Surrogate-model predictions

## bulk 2H-WSe2, complex of the Si-on-W substitution and P on the Se sublattice at nearest-neighbour separation
surrogate HSE06 results
remark: shallow levels aren't counted
(-1/-2) level measured from the valence band maximum: 0.98 eV

## bulk 2H-MoS2, Ga_int^+3
ML-predicted r2SCAN results
rate-limiting migration barrier: 1.1 eV

## monoclinic HfO₂ in P2₁/c, No. 14, pair made of the vanadium interstitial and W substituting for Hf
ML-estimated HSE results
remark: shallow levels aren't counted
transition level below conduction band (-1/-2): 0.62 eV

## 4H-SiC in P63mc, Ti-on-Si substitution with Ba on the Si sublattice as its nearest neighbour
ML-estimated HSE06 results
binding energy when E_F lies at the conduction band's bottom: 0.22 eV

## β-Ga2O3, Ca substituting for Ga and substitutional Sn on the Ga site on neighbouring sites
ML-estimated HSE06 results
binding energy (positive if they attract) (between neutral defects): 3.84 eV

## θ-Al2O3, nearest-neighbor pair of a Cu interstitial and F replacing an O atom
ML-estimated HSE06 results
remark: shallow levels aren't counted
transition level above valence band (0/-2): 6.47 eV

## fluorite CeO2, complex of a Mo atom occupying a Ce site and Sc replacing a Ce atom
ML-estimated HSE06 results
binding energy (positive if they attract) (Mo_Ce(0) + Sc_Ce(-1) → Mo_Ce–Sc_Ce(-1)): 0.25 eV

## cuprite Cu2O, Br on O's site next to Ga on Cu's site
estimated HSE06 results
binding energy (Fermi level at the valence band's top): -0.98 eV

## silicon, Pd on the Si sublattice in the first coordination shell of the Si monovacancy
estimated HSE06 results
energy released by the reaction Pd_Si(-1) + v_Si(-1) → Pd_Si–v_Si(-2): 3.11 eV

## C54 TiSi2, Zn substituting Si and migrating via a Si vacancy
estimated r2SCAN results
migration barrier: 1.11 eV

## cubic Y2O3, Ni on Y's site next to Zn on Y's site
ML-predicted HSE06 results
remark: shallow levels aren't counted
transition level above valence band (+1/0): 0.89 eV

## SiGe, ordered as zinc blende (the real alloy is random), substitutional B on the Ge sublattice paired with substitutional Se on the Si sublattice
ML-predicted HSE06 results
binding energy of the complex formed via B_Ge(-1) + Se_Si(0) → B_Ge–Se_Si(-1): 0.21 eV